Machine-learning estimates for possibly hypothetical materials (not first-principles results):

ML-r2SCAN+rVV10 run on monolayer ZrNCl on Ta2Se finished: unrelaxed work of separation W_sep = 0.31 J/m^2
ML-r2SCAN+rVV10 run on monolayer SnSe on PdTe2 finished: unrelaxed work of separation W_sep = 0.43 J/m^2
ML-r2SCAN+rVV10 run on 1L SnS/Sb(0001) interface finished: unrelaxed work of separation W_sep = 0.35 J/m^2
ML-r2SCAN+rVV10 run on 1L WSSe (Se side down)/TiN(110) interface finished: unrelaxed work of separation W_sep = 0.95 J/m^2
ML-r2SCAN+rVV10 run on 1L ZrSe3/NbC(100) interface finished: unrelaxed work of separation W_sep = 1.17 J/m^2
ML-r2SCAN+rVV10 run on 1L MoS2/Cu(100) interface finished: unrelaxed work of separation W_sep = 1.12 J/m^2
ML-r2SCAN+rVV10 run on monolayer HfS2 on Y(10-10) finished: unrelaxed work of separation W_sep = 2.62 J/m^2
ML-r2SCAN+rVV10 run on 1L WSe2/Td-MoTe2 interface finished: unrelaxed work of separation W_sep = 0.27 J/m^2
ML-r2SCAN+rVV10 run on monolayer Bi2Te3 on Sc(10-10) finished: unrelaxed work of separation W_sep = 4.61 J/m^2
ML-r2SCAN+rVV10 run on 1L MoTe2/Pd(100) interface finished: unrelaxed work of separation W_sep = 1.71 J/m^2
ML-r2SCAN+rVV10 run on 1L SnSe2/TaN(110) interface finished: unrelaxed work of separation W_sep = 5.54 J/m^2
ML-r2SCAN+rVV10 run on 1L WS2/Ru(10-10) interface finished: unrelaxed work of separation W_sep = 1.57 J/m^2
ML-r2SCAN+rVV10 run on 1L ZrNCl/AuIn2(111) interface finished: unrelaxed work of separation W_sep = 0.29 J/m^2
ML-r2SCAN+rVV10 run on 1L SnSe/Re(0001) interface finished: unrelaxed work of separation W_sep = 2.65 J/m^2
ML-r2SCAN+rVV10 run on monolayer InSe on Ru(11-20) finished: unrelaxed work of separation W_sep = 4.27 J/m^2
ML-r2SCAN+rVV10 run on 1L PbI2/In(101) interface finished: unrelaxed work of separation W_sep = 0.26 J/m^2